Task: estimate the ML-r2SCAN result for glassy W37Ge25Te38 (at.%) (remark: a learned potential made the glass).
Answer: dielectric constant κ (static) 19.8

Q: What does ML-r2SCAN give for monoclinic F14HgNa3Tl [C2/c]?
A: The static dielectric constant ε0 is 7.0.